Task: estimate the ML-r2SCAN result for a Hf contact on InP(100).
Answer: interfacial energy σ -1.3 J m-2